Surrogate-model predictions

formula & space group & system & method & result \\
\hline
4H-SiC & P63mc & nearest-neighbor pair of a silicon vacancy and substitutional zirconium on the carbon sublattice & ML-HSE06 & binding energy of the pair in charge state -1 4.54 eV \\
bixbyite In2O3 & Ia-3 & Be_In-O_i pair & surrogate HSE06 & binding energy when E_F lies at the host's own trapped hole's level 0.87 eV \\
diamond cubic Si & - & nearest-neighbour configuration of Pd occupying one Si site and the N interstitial & ML-predicted HSE06 & energy gain upon Pd_Si(0) + N_i(0) → Pd_Si–N_i(0) 1.4 eV \\
C & Fd-3m & vacant C site with the Ge-on-C substitution as its nearest neighbour & surrogate HSE06 & binding energy with pair and constituents neutral 6.32 eV \\
InGaZnO4 & P2/m & complex of Na at an In site and Sn at a Ga site, an ordered alloy & surrogate HSE06 & binding energy with the Fermi level at the valence band's top 0.01 eV \\
zinc-blende AlAs & - & Ba on Al's site next to interstitial N & surrogate HSE06 & complex binding energy, Ba_Al(-1) + N_i(0) → Ba_Al–N_i(-1) 0.36 eV \\
β-Ga2O3 & - & Mo-on-Ga substitution directly beside the Ga_i defect & estimated HSE06 & binding energy of the complex formed via Mo_Ga(+1) + Ga_i(+3) → Mo_Ga–Ga_i(+4) -0.78 eV \\
hexagonal La2O3 & - & nearest-neighbour pair of the La monovacancy and Ni at a site normally held by La & ML-predicted HSE06 & binding energy of the pair in charge state -1 0.66 eV \\